Surrogate-model predictions

wurtzite GaN (P63mc), interstitial F as a nearest neighbour of the N interstitial by ML-predicted HSE06 (remark: shallow levels aren't counted) → location of ε(+1/0) above the valence band edge 1.12 eV
rhombohedral LaAlO3, Ag replacing an Al atom paired with a Ga_Al substitution by ML-predicted HSE06 (remark: shallow levels aren't counted) → thermodynamic charge transition level (0/-1) from the valence band 0.99 eV
silicon, interstitial Cu atom paired with substitutional O on the Si site at nearest-neighbour distance by ML-HSE06 → binding energy of the neutral pair 1.51 eV
wurtzite AlN, O_N-C_i pair by ML-estimated HSE06 → stabilization energy of the pair in O_N(+1) + C_i(+2) → O_N–C_i(+3) -1.21 eV
4H-SiC (P63mc), Pt_Si-N_i pair by ML-HSE06 → binding energy (positive if they attract) (Fermi level at mid-gap) 1.43 eV
baddeleyite-type HfO2, nearest-neighbour configuration of substitutional As on the O site and the Na-on-Hf substitution by ML-estimated HSE06 → binding energy for all-neutral constituents 6.07 eV
HfZrO4 (Pc), Ga on Hf's site next to O on Hf's site, an ordered alloy by surrogate HSE06 (remark: shallow levels aren't counted) → location of ε(+1/0) above the valence band edge 1.36 eV
fluorite CeO2, interstitial C atom with substitutional Cd on the Ce site as its nearest neighbour by surrogate HSE06 (remark: shallow levels aren't counted) → ε(-3/-4) measured down from the conduction band edge 0.01 eV
corundum (Al2O3), F on O's site next to Mo on Al's site by ML-predicted HSE06 → binding energy associated with F_O(+1) + Mo_Al(+1) → F_O–Mo_Al(+2) -0.39 eV
rock-salt MgO, 1NN complex of the Cl interstitial with Sc occupying one Mg site by surrogate HSE06 (remark: shallow levels aren't counted) → transition level above valence band (+2/+1) 2.57 eV
bulk 2H-WSe2, Mg on W's site next to interstitial C by ML-predicted HSE06 → binding energy (positive if they attract) (Mg_W(-2) + C_i(+1) → Mg_W–C_i(-1)) 2.51 eV
monoclinic Ga2O3, substitutional lutetium on the gallium sublattice beside a hafnium atom occupying a gallium site by estimated HSE06 → neutral-state association energy 0.07 eV
wurtzite ZnO, nearest-neighbor pair of interstitial nitrogen and barium replacing a zinc atom by ML-HSE06 → binding energy (positive if they attract) (Ba_Zn(0) + N_i(0) → Ba_Zn–N_i(0)) 0.2 eV
α-quartz SiO2 (P3221), substitutional yttrium on the silicon sublattice beside arsenic on the silicon site by estimated HSE06 → binding energy of the complex formed via As_Si(-1) + Y_Si(-1) → As_Si–Y_Si(-2) -0.36 eV
baddeleyite (ZrO2), Re on Zr's site next to a vacancy of Zr by estimated HSE06 → association energy for Re_Zr(+2) + v_Zr(-4) → Re_Zr–v_Zr(-2) 2.16 eV
YOF (R-3m), +1 state of Na atom at an interstitial site, rhombohedral by surrogate HSE06 → rate-limiting migration barrier 1.86 eV
quartz-type GeO2, La on Ge's site next to N on O's site by ML-predicted HSE06 → reaction energy gain for La_Ge(-1) + N_O(-1) → La_Ge–N_O(-2) -1.13 eV
wurtzite BeO (P63mc), As on O's site next to Br on O's site by ML-estimated HSE06 (remark: shallow levels aren't counted) → transition level below conduction band (+3/+2) 8.71 eV